Sc4NiPt2 (R-3m) by ML-r²SCAN => transverse sound speed 2.32 km/s
Al14Ga5Cu2Au2 (C2) by ML-r²SCAN => transverse sound speed 2.86 km/s